Machine-learning estimates, not calculations

We ran ML-predicted HSE06 on the Sr–Li complex (Sr_Si–Li_i) in α-quartz SiO2 and found that its E_bind (> 0 is attractive) for Sr_Si⁺¹ + Li_i⁺¹ -> (Sr_Si–Li_i)⁺² is 0.3 eV.
We ran estimated HSE06 on the Se–Cr complex (Se_S–Cr_i) in 2H-MoS2 (remark: shallow levels aren't counted) and found that its E_CBM - E(+2/+1) is 0.71 eV.
We ran ML-HSE06 on a Ta substitutional on Sn paired with the vanadium interstitial in rutile SnO2 (space group No. 136) and found that its E_bind (> 0 is attractive) for neutral defects is 0.29 eV.
When the C–S complex (CAl–SO) in α-Al2O3 (space group No. 167) is calculated with ML-predicted HSE06 (remark: shallow levels aren't counted), the acceptor ionization energy (0/-1) is 5.07 eV.
When the Ti–Li complex (Ti_C–Li_i) in 4H-SiC (space group No. 186) is calculated with ML-HSE06, the E_bind (> 0 is attractive) for Ti_C⁺² + Li_i⁺¹ -> (Ti_C–Li_i)⁺³ is -0.01 eV.
When diffusion of Si-site Cd via Si vacancies in diamond-cubic Si (space group No. 227) (charge state 0) is calculated with ML-predicted HSE06, the migration barrier is 1.95 eV.
We ran ML-HSE06 on the F–W complex (FO–WSn) in tetragonal SnO (remark: shallow levels aren't counted) and found that its E(+3/+2) - E_VBM is 0.2 eV.
We ran ML-predicted HSE06 on the Ge–Mn complex (Ge_In–Mn_i) in bixbyite In2O3 (space group No. 206) (remark: shallow levels aren't counted) and found that its E(+4/+3) - E_VBM is 0.94 eV.
When interstitial Be next to interstitial Li in wurtzite GaN (space group P63mc) is calculated with ML-HSE06 (remark: shallow levels aren't counted), the E(+3/+1) - E_VBM is 2.88 eV.
We ran ML-HSE06 on Br on O's site next to interstitial Cr in monoclinic HfO2 (space group P21/c) and found that its E_bind (> 0 is attractive) for Br_O⁺¹ + Cr_i⁰ -> (Br_O–Cr_i)⁺¹ is 0.38 eV.
When I migration by the vacancy mechanism in ZrN (space group Fm-3m) (rock-salt, on Zr's site, paired with a vacancy of Zr) is calculated with surrogate r2SCAN, the migration barrier is 3.41 eV.
When the W–K complex (W_In–K_i) in InGaZnO4 (space group No. 10) (ordered alloy structure) is calculated with estimated HSE06, the E_bind (> 0 is attractive) for W_In⁺² + K_i⁺¹ -> (W_In–K_i)⁺³ is -0.57 eV.
We ran ML-estimated r2SCAN on Te_i diffusion in rhombohedral LiTaO3 (space group No. 161) (charge state 0) and found that its migration barrier is 1.07 eV.
We ran surrogate HSE06 on the Sc–Zn complex (ScHf–ZnZr) in HfZrO4 (space group No. 7) (ordered alloy structure) and found that its E_bind (> 0 is attractive) for Sc_Hf⁻¹ + Zn_Zr⁻² -> (Sc_Hf–Zn_Zr)⁻³ is -0.2 eV.
When He migration by the interstitial mechanism in Ga2O3 (space group C2/m) (β-phase, charge +2) is calculated with ML-predicted HSE06, the migration barrier is 0.9 eV.
When Ru_i diffusion in cuprite Cu2O (space group No. 224) (charge state 0) is calculated with ML-HSE06, the migration barrier is 0.92 eV.
When Ca on Sc's site next to Cl on O's site in cubic Sc2O3 (space group Ia-3) is calculated with ML-estimated HSE06, the E_bind (> 0 is attractive) for Fermi level in the middle of the gap is 0.57 eV.
When the Pt–F complex (Pt_Si–F_i) in zincblende SiGe (ordered alloy structure) is calculated with ML-predicted HSE06, the E_bind (> 0 is attractive) for Pt_Si⁻¹ + F_i⁻¹ -> (Pt_Si–F_i)⁻² is 0.14 eV.
We ran estimated HSE06 on the In–Si complex (InAl–SiAl) in wurtzite AlN (space group No. 186) and found that its E_bind (> 0 is attractive) for In_Al⁰ + Si_Al⁺¹ -> (In_Al–Si_Al)⁺¹ is 0.07 eV.
When the Br–La complex (BrTe–LaCd) in cubic CdTe is calculated with ML-HSE06, the E_bind (> 0 is attractive) for Fermi level at the valence band maximum is -0.13 eV.
We ran ML-HSE06 on the F–Mo complex (FO–MoLa) in A-type La2O3 (remark: shallow levels aren't counted) and found that its acceptor ionization energy (0/-1) is 4.51 eV.
We ran ML-r2SCAN on H_i diffusion in rutile TiO2 (space group No. 136) (charge state -1) and found that its migration barrier is 0.79 eV.
We ran ML-HSE06 on Hf_i diffusion in fluorite-type CaF2 (space group No. 225) (charge state +2) and found that its migration barrier is 1.9 eV.
When the Be–Be complex (BeC–BeC) in diamond (C) is calculated with ML-HSE06, the E_bind (> 0 is attractive) for Be_C⁰ + Be_C⁰ -> (Be_C–Be_C)⁰ is 4.23 eV.